Update: KCu<sub>2</sub>As<sub>2</sub> (space group I4/mmm) ML-estimated lattice parameter is 4.16 Angstrom.

Update: CuIn<sub>0.38</sub>Al<sub>0.62</sub>Se<sub>2</sub> (I-42d) ML-estimated bandgap is 1.74 electron volts.